| Crystal | Method | Remark | Conduction-band offset ΔEc (B0.9Lu0.1O1.29N0.14 relative to WSe2) [eV] |
|---|---|---|---|
| amorphous B0.9Lu0.1O1.29N0.14 on monolayer WSe2 | ML-r2SCAN with hybrid band edges | a learned potential made the glass; this method failed a lab check | 2.42 |